Machine-learning estimates, not calculations

Y4C5(100) (Pbam) on top of CoGa(110) (Pm-3m) by ML-r²SCAN+rVV10 -> work of separation 1.7 J/m²
CoSi2(110) (Fm-3m) on top of KHgF3(110) (Pm-3m) by ML-r²SCAN+rVV10 (remark: this method failed a lab check: work of separation) -> work of separation 1.9 J/m²
TaNi2(110) (I4/mmm) on top of CdTe(111)A (F-43m) by ML-r²SCAN+rVV10 (remark: this method failed a lab check: work of separation) -> work of separation 1.7 J/m²
Nb5N6(0001) (P6_3/mcm) on top of ScS(100) (Fm-3m) by ML-r²SCAN+rVV10 -> work of separation 1.3 J/m²
TiAl(101)/B-type pentoxide-type Nb2O5(100) by ML-r²SCAN+rVV10 (remark: this method failed a lab check: a work of adhesion's change between two substrates) -> work of separation 2.1 J/m²
CoSi(100) (P2_13) on top of PbSe(100) (Fm-3m) by ML-r²SCAN+rVV10 (remark: this method failed a lab check: work of separation) -> work of separation 1.4 J/m²
TiGe2(010) (Fddd) on top of Ba5Ta4O15(0001) (P-3m1) by ML-r²SCAN+rVV10 (remark: this method failed a lab check: work of separation) -> work of separation 0.4 J/m²
ZrTe(10-11) (P-6m2) on top of AgInS2(101) (I-42d) by ML-r²SCAN+rVV10 (remark: this method failed a lab check: work of separation) -> work of separation 2 J/m²
HfS3(001) (P2_1/m) on top of SiO2(001) (I-42d) by ML-r²SCAN+rVV10 -> work of separation 0.3 J/m²
P4/mmm SrNb4O6(001) on P63/mmc Zr(10-11) by ML-r²SCAN+rVV10 -> work of separation 2.3 J/m²
Fm-3m RbI(100) on Fm-3m SrF2(111) by ML-r²SCAN+rVV10 -> work of separation 0.2 J/m²
W(100) (Im-3m) on top of AgI(110) (F-43m) by ML-r²SCAN+rVV10 (remark: this method failed a lab check: work of separation) -> work of separation 1.8 J/m²
LaZn(100) (Pm-3m) on top of BaAgP(0001) (P6_3/mmc) by ML-r²SCAN+rVV10 (remark: this method failed a lab check: work of separation) -> work of separation 0.8 J/m²
I4/mmm Ba3In2O6(001) on Pm-3m UO3(100) by ML-r²SCAN+rVV10 -> work of separation 1.2 J/m²
BaI2(001) (Pnma) on top of TiO2(101) (P4_2/mnm) by ML-r²SCAN+rVV10 -> work of separation 0.6 J/m²
Nb5Si3(110) (I4/mcm) on top of Al(111) (Fm-3m) by ML-r²SCAN+rVV10 -> work of separation 3.3 J/m²
Ta2Se3(10-1) (P2_1/m) on top of TiTe2(0001) (P-3m1) by ML-r²SCAN+rVV10 -> work of separation 0.3 J/m²
Nb(100) (Im-3m) on top of IrSi(101) (Pnma) by ML-r²SCAN+rVV10 -> work of separation 4.3 J/m²
CaZnF4(101) (I4_1/a) on top of ZnCN2(110) (I-42d) by ML-r²SCAN+rVV10 -> work of separation 1 J/m²
InTe(110) (Fm-3m) on top of GeO2(110) (P4_2/mnm) by ML-r²SCAN+rVV10 (remark: this method failed a lab check: work of separation) -> work of separation 1 J/m²
I4/m Ti4O5(101) on Pmn21 Ag3AsS4(010) by ML-r²SCAN+rVV10 (remark: this method failed a lab check: work of separation) -> work of separation 3.6 J/m²
Fm-3m YH2(110) on F-43m ZnS(100) by ML-r²SCAN+rVV10 (remark: this method failed a lab check: work of separation) -> work of separation 1.9 J/m²
Ni3P(100) (I-4) on top of AlSb(110) (F-43m) by ML-r²SCAN+rVV10 (remark: this method failed a lab check: work of separation) -> work of separation 1.9 J/m²
FePd(001) (P4/mmm) on top of InBi(001) (P4/nmm) by ML-r²SCAN+rVV10 -> work of separation 1.9 J/m²
LaInO3(110) (Pnma) on top of MoSe2(0001) (P6_3/mmc) by ML-r²SCAN+rVV10 -> work of separation 0.4 J/m²
Ti2InN(0001) (P6_3/mmc) on top of Ti3O(0001) (P-31c) by ML-r²SCAN+rVV10 -> work of separation 4.8 J/m²
Pm-3m SrTl(110) on Pm-3m YPt3(100) by ML-r²SCAN+rVV10 -> work of separation 3.2 J/m²
TiGe2(010) (Fddd) on top of Ca2Si(100) (Pnma) by ML-r²SCAN+rVV10 (remark: this method failed a lab check: work of separation) -> work of separation 1.5 J/m²
MoB(001) (I4_1/amd) on top of AlP(100) (F-43m) by ML-r²SCAN+rVV10 (remark: this method failed a lab check: work of separation) -> work of separation 2.5 J/m²
Co(10-11) (P6_3/mmc) on top of V2C(010) (Pbcn) by ML-r²SCAN+rVV10 -> work of separation 4.5 J/m²
Ag(110) (Fm-3m) on top of AcH2(111) (Fm-3m) by ML-r²SCAN+rVV10 -> work of separation 1.6 J/m²
Hf(10-10) (P6_3/mmc) on top of Ta2Ni(211) (I4/mcm) by ML-r²SCAN+rVV10 -> work of separation 4.5 J/m²